Estimated by a model fitted to DFT

crystal  theory  remark  work of separation W<sub>sep</sub> [J/m²]
rhombohedral BaGeF<sub>6</sub>(10-10) with a cubic NaF(100) overlayer  estimated r2SCAN+rVV10  -  0.31
P4/mmm Sr2Nb5O9(001) on P-6m2 WC(10-10)  estimated r2SCAN+rVV10  -  3.09
hexagonal MnTe(10-12) with a trigonal CaMg<sub>2</sub>Bi<sub>2</sub>(0001) overlayer  estimated r2SCAN+rVV10  -  0.66
hexagonal MgTe(10-10) with an orthorhombic V<sub>6</sub>Si<sub>5</sub>(010) overlayer  estimated r2SCAN+rVV10  this method failed a lab check: work of separation  1.3
cubic AlSb(110) with a rhombohedral PrAlO<sub>3</sub>(11-20) overlayer  estimated r2SCAN+rVV10  -  1.21
tetragonal CaGeN<sub>2</sub>(001) with an orthorhombic Ca<sub>3</sub>Ti<sub>2</sub>O<sub>7</sub>(100) overlayer  estimated r2SCAN+rVV10  -  2.02
cubic LiBr(110) with a tetragonal InGaP<sub>2</sub>(001) [zincblende (100)] overlayer  estimated r2SCAN+rVV10  -  0.38
tetragonal CuAu(001) with a cubic YAg(110) overlayer  estimated r2SCAN+rVV10  -  3.06
orthorhombic YGe<sub>3</sub>(010) with a cubic ZrC(100) overlayer  estimated r2SCAN+rVV10  -  1.96
tetragonal ZrSiS(001) with a hexagonal TiSe(10-10) overlayer  estimated r2SCAN+rVV10  -  1.14
P63/mmc C(0001) on Pm-3m YbHg(110)  estimated r2SCAN+rVV10  -  1.01
hexagonal Na<sub>3</sub>P(0001) with a tetragonal Ta<sub>5</sub>Si<sub>3</sub>(110) overlayer  estimated r2SCAN+rVV10  this method failed a lab check: work of separation  1.76
tetragonal Mg<sub>2</sub>NF(100) with a cubic Ag(110) overlayer  estimated r2SCAN+rVV10  this method failed a lab check: work of separation  1.01
Cu3Au(111) on RuO2(101) (rutile structure)  estimated r2SCAN+rVV10  this method has passed no lab check, and failed one on pairs that react  1.88
cubic LiTl(111) with a cubic Ag(111) overlayer  estimated r2SCAN+rVV10  -  1.45
hexagonal Al<sub>5</sub>C<sub>3</sub>N(0001) with an orthorhombic LaRh(010) overlayer  estimated r2SCAN+rVV10  this method failed a lab check: work of separation  1.12
trigonal SrMg<sub>2</sub>As<sub>2</sub>(0001) with a cubic NaF(100) overlayer  estimated r2SCAN+rVV10  -  0.55
tetragonal Hf<sub>2</sub>Si(101) with a cubic ThP(100) overlayer  estimated r2SCAN+rVV10  -  2.36
orthorhombic MgGeN<sub>2</sub>(100) with a cubic Nb(110) overlayer  estimated r2SCAN+rVV10  this method failed a lab check: work of separation  2.98
tetragonal ZrSiS(001) with a cubic TbHg(110) overlayer  estimated r2SCAN+rVV10  -  1.54
tetragonal Ti<sub>3</sub>Ge(110) with a cubic TiW(110) [bcc (110)] overlayer  estimated r2SCAN+rVV10  -  3.82
orthorhombic ScGe(111) with a cubic La(111) overlayer  estimated r2SCAN+rVV10  -  2
P42/mnm IrO2(110) on P-3m1 SrMg2N2(0001)  estimated r2SCAN+rVV10  this method failed a lab check: work of separation  2.1
cubic V<sub>3</sub>Sb(110) with a cubic LaNi<sub>2</sub>(100) overlayer  estimated r2SCAN+rVV10  -  3.9
orthorhombic NbB(001) with a tetragonal Nb<sub>3</sub>B<sub>2</sub>(110) overlayer  estimated r2SCAN+rVV10  -  5.69
Al(001) on a WO<sub>3</sub>(010) substrate  estimated r2SCAN+rVV10  this method failed a lab check: a work of adhesion's change between two substrates  1.6
C2/m TiO(20-1) on P4/mmm NbRu(101)  estimated r2SCAN+rVV10  -  3.54
hexagonal Pm(0001) with a cubic Rh(100) overlayer  estimated r2SCAN+rVV10  -  4.48
cubic Li<sub>2</sub>S(110) with a cubic MgAl<sub>2</sub>O<sub>4</sub>(110) overlayer  estimated r2SCAN+rVV10  -  1.28
Pm-3m ScF3(110) on Fm-3m Cs2PtCl6(110)  estimated r2SCAN+rVV10  -  0.26
Pt(001) on a Zr-ended Zr<sub>2</sub>SnC(0001) substrate  estimated r2SCAN+rVV10  this method has passed no lab check, and failed one on pairs that react  6.18
tetragonal CuAlSe<sub>2</sub>(110) with a hexagonal MgB<sub>2</sub>(0001) overlayer  estimated r2SCAN+rVV10  this method failed a lab check: work of separation  1.39